Within ML-r²SCAN, V11Mn8Al5 [Cm] is found to have a shear modulus μ of 83 GPa.
Within ML-LDA, PdSc2 [Fm-3m] is found to have a shear modulus μ of 23 GPa.
monoclinic manganese niobium ruthenium oxide (Mn2Nb6Ru4O27) [P2, #3] was studied in ML-r²SCAN+U, where its shear modulus μ equals 86 GPa.
hexagonal intermetallic Er6HfTi7Au3 [P-6m2, #187] was studied in ML-r²SCAN, where its shear modulus μ equals 39 GPa.
Within ML-r²SCAN, HgO [Fm-3m] is found to have a shear modulus μ of 23 GPa.
orthorhombic intermetallic Sc6OsCu5 [Immm, #71] was studied in ML-r²SCAN, where its shear modulus μ equals 46 GPa.
orthorhombic Ta5VGa2SnC4 [Imm2, #44] was studied in ML-r²SCAN, where its shear modulus μ equals 112 GPa.
Cr2Te [Fmmm] was studied in ML-r²SCAN, where its shear modulus μ equals 21 GPa.